Machine-learning estimates for known or invented materials (not first-principles results):

Compound & Symmetry & Functional & Result \\
\hline
MgMnCl4 & I41/amd & ML-r²SCAN+U+rVV10 & spacing between the uppermost valence band and the next one of like spin 0.01 eV \\
YMg4Be2B2Ir12 & P1 & ML-r²SCAN & Im ε_inter at ħω = 5 eV 8.0 \\